According to ML-HSE06 + SOC, the SiGe (87.5% Ge)/SiGe (90.625% Ge) heterojunction, pseudomorphic on GaAs(110) (remark: this method failed a lab check) has a hole barrier from the first layer into the second of 0.0 eV.
At the ML-HSE06 + SOC level, the InAlAs (50% In)/ZnSSe (87.5% Se) heterojunction, pseudomorphic on ZnSe(110) (remark: this method failed a lab check) shows a hole barrier from the first layer into the second of 1.0 eV.
At the ML-HSE06 + SOC level, the In0.1875Ga0.8125As0.75P0.25/MgSeTe (6.25% Te) heterojunction, pseudomorphic on InP(001) (remark: this method failed a lab check) shows a hole barrier from the first layer into the second of 1.5 eV.
According to ML-HSE06 + SOC, the In0.125Ga0.875As0.125Sb0.875/InAsSb (25% Sb) heterojunction, pseudomorphic on GaSb(001) (remark: this method failed a lab check) has a hole barrier from the first layer into the second of 0.3 eV.
At the ML-HSE06 + SOC level, the InAlP (81.25% In)/GaAsSb (37.5% Sb) heterojunction, pseudomorphic on InP(001) (remark: this method failed a lab check) shows a hole barrier from the first layer into the second of -0.8 eV.
At the ML-HSE06 + SOC level, the AlAs/Al0.875Ga0.125As0.25P0.75 heterojunction, pseudomorphic on AlP0.875Sb0.125(001) (remark: this method failed a lab check) shows a hole barrier from the first layer into the second of 0.4 eV.
At the ML-HSE06 + SOC level, the In0.375Ga0.625As0.125Sb0.875/In0.0625Al0.9375P0.125Sb0.875 heterojunction, pseudomorphic on GaSb(001) (remark: this method failed a lab check) shows a hole barrier from the first layer into the second of 0.5 eV.
At the ML-HSE06 + SOC level, GaAs0.6875Sb0.3125/ZnTe on MgS0.5Te0.5(110) (remark: this method failed a lab check) shows a hole barrier from the first layer into the second of 0.5 eV.
At the ML-HSE06 + SOC level, the In0.1875Al0.625Ga0.1875As/Al0.6875Ga0.3125As0.75P0.25 heterojunction, pseudomorphic on GaAs(110) (remark: this method failed a lab check) shows a hole barrier from the first layer into the second of 0.2 eV.
At the ML-HSE06 + SOC level, the In0.625Al0.375As0.4375Sb0.5625/In0.125Ga0.875As0.8125P0.1875 heterojunction, pseudomorphic on Ge(110) (remark: this method failed a lab check) shows a hole barrier from the first layer into the second of 0.9 eV.
According to ML-HSE06 + SOC, Hg0.5Zn0.5S/ZnSe on In0.25Ga0.75As(001) (remark: this method failed a lab check) has a hole barrier from the first layer into the second of -0.2 eV.
At the ML-HSE06 + SOC level, the CdSSe (68.75% Se)/Cd0.3125Mg0.6875S0.4375Se0.5625 heterojunction, pseudomorphic on GaSb(001) (remark: this method failed a lab check) shows a hole barrier from the first layer into the second of 0.4 eV.